Rough figures, taken from calculations and perturbed at random.

Note on the 2D heterostructure MoSe2/GaS: electron barrier from the lower sheet into the upper with approximate r2SCAN+rVV10 with HSE06 band edges is about -0.53 eV.
In this work, the work of separation for Pt3Sn (111) on top of BN (0001) (layered boron nitride type) (remark: this method failed its lab check) at the approximate r2SCAN+rVV10 level is about 0.67 J/m².
The predicted electron barrier from the first layer into the second for In0.3125Ga0.6875Sb/InAs0.5625Sb0.4375 on InAs0.5625Sb0.4375(001) (remark: a layer has next to no gap), using approximate HSE06 + spin-orbit coupling, is -0.58 eV.
With the approximate r2SCAN functional, the migration barrier (in all three dimensions) for interstitial helium (He(i)) diffusion in hcp cobalt works out to 0.43 eV.
For the binding energy (positive if they attract) (between neutral defects) of the carbon–hydrogen complex (C(As)–H(i)) in gallium arsenide, approximate HSE06 yields 2.99 eV.
System: F on O's site next to a vacancy of O in monoclinic HfO2 (P21/c); functional: approximate r2SCAN; transition level above valence band (0/-1): about 4.5 eV.
If you need the vacancy formation energy for molybdenum-vacancy-assisted migration of molybdenum-site copper in molybdenum, approximate r2SCAN gives 3.17 eV.
Turning to the chlorine–gallium complex (Cl(O)–Ga(Al)) in α-alumina (R-3c), the approximate r2SCAN lowest energy found relative to the nearest pair (charge +1, 3.22 Å apart) amounts to about 0.3 eV.
Applied to the strontium–hydrogen complex (Sr(Hf)–H(i)) in monoclinic hafnium oxide (remark: the host may rearrange around Sr_Hf–H_i(+1)), approximate HSE06 gives the metastable transition level below conduction band (+1/0) as about 4.73 eV.
The segregation energy per defect obtained with approximate r2SCAN (Ansatz, on a learned potential's structure, mesh ang: 32) for a Σ3(111) grain boundary in Cu with C in hole 1 and its roomy atom taken out and S for its tight atom, in a 4-fold cell is about -0.20 eV.
Note that the approximate r2SCAN segregation energy at the deepest site for Os dissolved in Ag at 450 K is 0.1 eV.
Turning to Cl migration by the vacancy mechanism in ZrO2 (P21/c, monoclinic, on O's site, paired with a vacancy of O, charge +3), the approximate HSE06 top of the highest hop in which the guest moves amounts to 1.79 eV.
We report the approximate HSE06 metastable transition level below conduction band (0/-1) for N on C's site next to interstitial O in 4H-SiC (P63mc) as 2.32 eV.
The approximate HSE06 value of the transition level below conduction band (+1/0) for the cadmium–sulfur complex (Cd(Ga)–S(N)) in gallium nitride is 3.1 eV.
Method: approximate HSE06; property: binding energy (positive if they attract) (between neutral defects); structure: the zinc–vacancy complex (Zn(In)–V(In)) in bixbyite indium oxide (remark: the host may rearrange around Zn_In–v_In(0)); value: about 1.3 eV.
The approximate HSE06 functional places the binding energy (positive if they attract) (Ca_Y(-1) + F_O(0) → Ca_Y–F_O(-1)) for the calcium–fluorine complex (Ca(Y)–F(O)) in cubic yttrium oxide (remark: a level of Ca_Y–F_O(-1) may be missing) at 0.5 eV.
Entry for Cu (interstitial) at the boundary between the GaP layer and the underlying Si(001) (at a coverage of 0.84 × 10¹⁴ atoms cm⁻²): approximate r2SCAN segregation energy (from the interior of GaP) = about -0.78 eV.
Property: transition level below conduction band (0/-1); system: the carbon–vacancy complex (C(Si)–V(Si)) in 3C-silicon carbide (F-43m) (remark: C_Si–v_Si can rearrange into a lower defect); approximate HSE06 value: about 0.62 eV.
